Throughout this document, values are a machine-learned model's estimates of what the named functional would produce, not calculations or measurements. Some random noise has been added.

As for Li at an interstitial site at the ZrGe/Si(111) interface (remark: an idealized interface), the segregation energy (energy change on moving the dopant from inside the semiconductor to its most stable interface site) with surrogate r²SCAN comes out at -0.2 eV.
Question: For one S atom in place of a host Si atom at the interface of SiGe(110) with an overlayer of Cu (fcc) (remark: an idealized interface), what is the segregation energy (negative when the best interface site is more stable than a site inside the semiconductor) in surrogate r²SCAN? Answer: -2.1 eV.
Here the association energy (positive means attraction) for neutral defects for Zr on Ge's site next to interstitial Pt in zinc-blende SiGe (F-43m, an ordered alloy) is given by surrogate HSE06 as 2.8 eV.
If you need the total vacancy-dopant binding energy for a dopant-vacancy complex of composition Be2MgV in diamond cubic Si (remark: all defects neutral), surrogate HSE06 gives 5.34 eV.
For the pair binding energy for neutral pair from neutral constituents (energy released on pairing) of an interstitial nitrogen atom next to an interstitial oxygen atom in zinc-blende Si₀.₅Ge₀.₅ (ordered mixed crystal), surrogate HSE06 yields 1.4 eV.
What does surrogate HSE06 give for the pair binding energy (positive if bound) for neutral defects of Co on Si's site next to interstitial Pt in zinc-blende SiGe (F-43m, an ordered alloy)? 1.6 eV.
For a system consisting of an interstitial H atom at the interface of Ge(001) with an overlayer of Ti5Ge3 (Mn5Si3 type) (remark: an idealized interface), the surrogate r²SCAN interface segregation energy is -1.5 eV.
Applied to the defect in diamond cubic silicon (Fd-3m) made by adding an interstitial H atom to the vacancy-centred N2V cluster (remark: all defects neutral), surrogate HSE06 gives the interstitial trapping energy as 2.3 eV.
The surrogate r²SCAN result for the interfacial segregation energy (energy at the preferred interface site, taking the semiconductor interior as zero) of the Na interstitial at an interface site in the ScPd3/Si(001) stack (remark: an idealized interface) is about -0.8 eV.
The E_b (isolated defects minus complex) for neutral defects that surrogate HSE06 assigns to a Na interstitial next to the S self-interstitial in zinc-blende ZnS (F-43m, #216) is 2.3 eV.
We report the surrogate HSE06 overall binding energy for the vacancy-dopant cluster GeC2V in silicon (remark: all defects neutral) as 1.7 eV.
The surrogate r²SCAN value of the work of separation (relaxed separated slabs minus the joined interface, per unit area, with the impurity on its preferred side) for the Sn(100)/MoSi-ended A15-structured Mo3Si(001) stack with Mg at a coverage of 0.20 ML between the layers (remark: not checked against measurements) is 1.8 J m⁻².
The surrogate r²SCAN value of the interface segregation energy (referenced to the dopant inside the semiconductor, negative if the best interface site attracts it) for a single Nb interstitial at the Tl/SiGe(110) interface (remark: an idealized interface) is -1.9 eV.
